ML-r2SCAN+rVV10 with HSE06 band edges predicts that Ge2ON2(110) contacted by Mo(110) (remark: this method failed a lab check) has an n-type SBH of 1.20 eV.
ML-r2SCAN+rVV10 with HSE06 band edges predicts that InP(110) contacted by V(100), fit 2 (remark: this method failed a lab check) has an n-type SBH of 0.43 eV.
ML-r2SCAN+rVV10 with HSE06 band edges gives RuSe2(100) contacted by Mo(110) (remark: this method failed a lab check) an n-type SBH of -0.15 eV.
ML-r2SCAN+rVV10 with HSE06 band edges predicts that SrBi2Ta2O9(100) contacted by HfSi(001) (remark: this method failed a lab check) has an n-type SBH of 0.66 eV.
ML-r2SCAN+rVV10 with HSE06 band edges predicts that La2Si2O7(001) contacted by Al(111) (remark: this method failed a lab check) has an n-type SBH of 2.49 eV.
ML-r2SCAN+rVV10 with HSE06 band edges gives Ca4Sb2O(001) contacted by Pd(111) (remark: this method failed a lab check) an n-type SBH of 0.52 eV.
ML-r2SCAN+rVV10 with HSE06 band edges gives Ca3PN(100) contacted by WSi2(001) (remark: this method failed a lab check) an n-type SBH of 1.19 eV.
ML-r2SCAN+rVV10 with HSE06 band edges gives hexagonal BN(0001) contacted by Pt2Si(112) (remark: this method failed a lab check) an n-type SBH of 3.60 eV.
ML-r2SCAN+rVV10 with HSE06 band edges gives R-3m PtCoO2(01-12) on P-3m1 ZrS2(0001) (remark: this method failed a lab check) an n-type SBH of 0.27 eV.
ML-r2SCAN+rVV10 with HSE06 band edges predicts that Zn2SnO4(001) [spinel (100)] contacted by Ta2C(0001) (remark: this method failed a lab check) has an n-type SBH of -0.11 eV.
ML-r2SCAN+rVV10 with HSE06 band edges gives K3Sb(10-10) contacted by Zr3Te(100), fit 2 (remark: this method failed a lab check) an n-type SBH of -0.20 eV.
ML-r2SCAN+rVV10 with HSE06 band edges gives Ca2SnO4(101) contacted by TiN(100) (remark: this method failed a lab check) an n-type SBH of 0.52 eV.